Machine-learned estimates follow: all values approximate what the named method would give, and none is a calculation or measurement. Some random noise has been added.

In the case of interstitial Zr at the interface of W (bcc) on Ge(111) (remark: an idealized interface), the dopant segregation energy (positive if the dopant prefers the semiconductor interior to every interface site) from surrogate r2SCAN is about -3.12 eV.
For a substitutional Bi atom at the interface between a-La0.8Si0.2O1.6 and Si(001) (remark: an idealized interface; a learned potential made the glass), we find the surrogate r2SCAN solute segregation energy (energy with the dopant at its preferred interface site less that with it in the semiconductor) to be about 0.1 eV.
For N-terminated Ta2N(11-21) coated with Ag(111), with H impurities at 2.9e14 cm⁻² at the boundary (remark: this method has passed no lab check, and failed one on pairs that react), we find the surrogate r²SCAN+rVV10 relaxed work of adhesion to be 1.2 J m-2.
Within the surrogate r2SCAN approximation, the interface segregation energy (referenced to the dopant inside the semiconductor, negative if the best interface site attracts it) for the H_i defect at the interface of Si(110) with an overlayer of ZrMo2 (relaxed from COD 1522745) (remark: an idealized interface) takes the value -0.96 eV.
For an interstitial Li atom sitting between the Al (fcc) film and the Si(111) surface (remark: an idealized interface), we find the surrogate r2SCAN interfacial segregation energy (energy at the preferred interface site, taking the semiconductor interior as zero) to be -0.6 eV.
With exchange and correlation described by surrogate r2SCAN, the relaxed separation work for the CuAu(101)/ZnF2(110) interface with a sheet density of 8.1e14 P atoms per cm² (remark: not checked against measurements) is 0.16 J m-2.
With the surrogate r2SCAN functional, the dopant segregation energy (positive if the dopant prefers the semiconductor interior to every interface site) for substitutional Si on the Ge site located at the Ge(001)/LaSi2 boundary (remark: an idealized interface) works out to 0.1 eV.
With the surrogate r2SCAN functional, the best-site segregation energy for interstitial Ru at the boundary between Ge(111) and a film of Nb (remark: an idealized interface) works out to -3.50 eV.
For reference, the surrogate r2SCAN segregation energy (energy change on moving the dopant from inside the semiconductor to its most stable interface site) for one S atom in place of a host Si atom at an interface site in the TiSb/Si(001) stack (remark: an idealized interface) is -3.54 eV.
When the W(110)/ThO2(111) interface after the addition of Mg at 0.47 monolayer coverage (remark: not checked against measurements) is treated with surrogate r2SCAN, the film-substrate work of separation (including relaxation, with the impurity remaining on the surface where it is more stable) is about 1.0 J m-2.
If surrogate HSE06 is used for a defect pair of a scandium substitutional on zinc and niobium in an interstitial position in cubic ZnS, the resulting E$_{bind}$ for neutral defects (energy released on pairing) is 1.36 eV.
Result for the vacancy-dopant cluster PV in diamond-cubic Ge (Fd-3m) with the Fe_i defect attached, surrogate HSE06 level, capture energy (drop in energy on adding one neutral interstitial to the neutral cluster): 4.3 eV.
The relaxed adhesion energy (work per area to split the interface, minimized over which surface keeps the impurity) for the Nb(110)/YF3(010) interface after the addition of C at an areal density of 6.0 nm^-2 (remark: this method failed a lab check: a work of adhesion's change between two substrates), according to surrogate r²SCAN+rVV10, is 0.71 J m-2.
